Estimates for ideal, clean interfaces

ML-predicted r2SCAN+rVV10 run on Pnma PdGe(011) on Cmcm InVO4(011) (remark: this method failed a lab check: work of separation) finished: work of separation = 0.99 J/m^2
ML-predicted r2SCAN+rVV10 run on Sr3SnO (110) [Pm-3m] on a Cr2AlC (10-10) [P63/mmc] substrate finished: work of separation = 1.38 J/m^2
ML-predicted r2SCAN+rVV10 run on ZrB12 (111) [Fm-3m] on a TmMg (100) [Pm-3m] substrate finished: work of separation = 4.39 J/m^2
ML-predicted r2SCAN+rVV10 run on Ni2Ge (001) [Pnma] on an InAs (110) [F-43m] substrate (remark: this method failed a lab check: work of separation) finished: work of separation = 2.13 J/m^2
ML-predicted r2SCAN+rVV10 run on Cr3C2 (100) [Pnma] on a PdGa (100) [P213] substrate finished: work of separation = 3.11 J/m^2
ML-predicted r2SCAN+rVV10 run on Na (110)/SiO2 (0001) (quartz type) (remark: this method failed a lab check: a work of adhesion's change between two substrates) finished: work of separation = 0.36 J/m^2
ML-predicted r2SCAN+rVV10 run on BaI2 (100) [Pnma] on a CaHCl (001) [P4/nmm] substrate finished: work of separation = 0.21 J/m^2
ML-predicted r2SCAN+rVV10 run on Zr5Al3C (10-10) [P63/mcm] on an YSi2 (10-10) [P6/mmm] substrate finished: work of separation = 2.9 J/m^2
ML-predicted r2SCAN+rVV10 run on MgAg (111) [Pm-3m] on a Pd (111) [Fm-3m] substrate finished: work of separation = 3.25 J/m^2
ML-predicted r2SCAN+rVV10 run on Ti3AlN (110) [Pm-3m] on a Sn (100) [I41/amd] substrate finished: work of separation = 3.15 J/m^2
ML-predicted r2SCAN+rVV10 run on P63/mmc Hf(10-11) on P-4m2 InGaAs2(100) [zincblende (110)] (remark: this method failed a lab check: work of separation) finished: work of separation = 2.58 J/m^2
ML-predicted r2SCAN+rVV10 run on Fm-3m Fe3Si(100) on P4/mmm CuAu(001) finished: work of separation = 4.25 J/m^2
ML-predicted r2SCAN+rVV10 run on Cd (0001)/monoclinic tungsten trioxide-type WO3 (−101) (remark: this method failed a lab check: a work of adhesion's change between two substrates) finished: work of separation = 0.57 J/m^2
ML-predicted r2SCAN+rVV10 run on Hf3AlN (021) [Cmcm] on a NiB (010) [Cmcm] substrate finished: work of separation = 4.14 J/m^2
ML-predicted r2SCAN+rVV10 run on TaN (10-10) [P-6m2] on a LiBr (100) [Fm-3m] substrate (remark: this method failed a lab check: work of separation) finished: work of separation = 0.23 J/m^2
ML-predicted r2SCAN+rVV10 run on CdS (100) [F-43m] on a Sr2Sn (001) [Pnma] substrate finished: work of separation = 1.25 J/m^2